Learned estimates of DFT results for known or invented materials.

ML-DFT-r2SCAN gives a (021)-oriented surface of Pm47Dy16Y intermetallic (No. 8) a vacuum work function of 3.0 eV.
ML-DFT-r2SCAN predicts that a (10-11)-oriented surface of Y2Cu16Zn intermetallic (No. 160) has a vacuum work function of 4.1 eV.